Within ML-DFT (r2SCAN), BaZn₃Se₂S₂ (Aem2, #39) (remark: without LO-TO splitting) is found to have a highest optical phonon frequency at Γ of 330 cm^-1.
IrAl₄ (P3₁21, #152) was studied in ML-DFT (r2SCAN) (remark: without LO-TO splitting), where its highest optical phonon frequency at Γ equals 433 cm^-1.
Within ML-PBEsol+U, Sr₃NiHfO₆ (P2₁, #4) (remark: without LO-TO splitting) is found to have a highest optical phonon frequency at Γ of 661 cm^-1.
Within ML-PBEsol+U, NiAu₃O₆ (P3₁21, #152) (remark: without LO-TO splitting) is found to have a highest optical phonon frequency at Γ of 660 cm^-1.
AcIrSeS₂ (Pnma, #62) was studied in ML-HSE06+D3 (remark: without LO-TO splitting), where its highest optical phonon frequency at Γ equals 376 cm^-1.
Sc₅Zn₅P₄S₂₀ (I4̄m2, #119) was studied in ML-DFT (r2SCAN) (remark: without LO-TO splitting), where its highest optical phonon frequency at Γ equals 536 cm^-1.
Within ML-HSEsol, Mn2Fe2Te3As3 (I4/mmm) (remark: without LO-TO splitting) is found to have a highest optical phonon frequency at Γ of 259 cm^-1.
CuHgO₂ (I4₁/a, #88) was studied in ML-hybrid DFT (HSE06) (remark: without LO-TO splitting), where its highest optical phonon frequency at Γ equals 641 cm^-1.
Within ML-DFT (r2SCAN), Ba₆La₂Al₄WO₁₈ (C2/m, #12) (remark: without LO-TO splitting) is found to have a highest optical phonon frequency at Γ of 902 cm^-1.
Within ML-PBE0, Y₃SnGe₂F₂₁ (P2₁/c, #14) (remark: without LO-TO splitting) is found to have a highest optical phonon frequency at Γ of 703 cm^-1.
Within ML-DFT (r2SCAN), RbHfAl₂SiRh (F4̄3m, #216) (remark: without LO-TO splitting) is found to have a highest optical phonon frequency at Γ of 384 cm^-1.
Within ML-r²SCAN+U, BiNi2BAs2O10 (P21/m) (remark: without LO-TO splitting) is found to have a highest optical phonon frequency at Γ of 1032 cm^-1.
ZrTaNbO₇ (P2₁, #4) was studied in ML-r²SCANh (remark: without LO-TO splitting), where its highest optical phonon frequency at Γ equals 932 cm^-1.
Within ML-DFT (r2SCAN), Li10PbHf2O10 (C2/m) (remark: without LO-TO splitting) is found to have a highest optical phonon frequency at Γ of 723 cm^-1.
Y₂ZrGeSe₆ (P1̄, #2) was studied in ML-r²SCAN+rVV10 (remark: without LO-TO splitting), where its highest optical phonon frequency at Γ equals 236 cm^-1.
Within ML-DFT (r2SCAN), ScMnGa (P6̄2m, #189) (remark: without LO-TO splitting) is found to have a highest optical phonon frequency at Γ of 253 cm^-1.
Cd(SiH4N2S)2(SSiN)2 (P-1) was studied in ML-r²SCAN+rVV10 (remark: without LO-TO splitting), where its highest optical phonon frequency at Γ equals 3619 cm^-1.
Within ML-DFT (r2SCAN), Ba₃TiO₅ (I4/mcm, #140) (remark: without LO-TO splitting) is found to have a highest optical phonon frequency at Γ of 780 cm^-1.
Ba₃NiSb₂O₉ (P3̄m1, #164) was studied in ML-r²SCAN+U (remark: without LO-TO splitting), where its highest optical phonon frequency at Γ equals 726 cm^-1.
Within ML-DFT (r2SCAN), Cu₂₇Te₁₀Se₁₀ (R3̄m, #166) (remark: without LO-TO splitting) is found to have a highest optical phonon frequency at Γ of 247 cm^-1.
TbSm2Al2Cu6Sn4 (Pmmm) was studied in ML-DFT (r2SCAN) (remark: without LO-TO splitting), where its highest optical phonon frequency at Γ equals 282 cm^-1.
Within ML-HSEsol, Ag₂Se (Cmcm, #63) (remark: without LO-TO splitting) is found to have a highest optical phonon frequency at Γ of 185 cm^-1.
Nd₂O₃ (Pnma, #62) was studied in ML-DFT (r2SCAN) (remark: without LO-TO splitting), where its highest optical phonon frequency at Γ equals 576 cm^-1.
Within ML-DFT (r2SCAN), CsH₁₃OsC₁₂O₁₃ (P3₁, #144) (remark: without LO-TO splitting) is found to have a highest optical phonon frequency at Γ of 3401 cm^-1.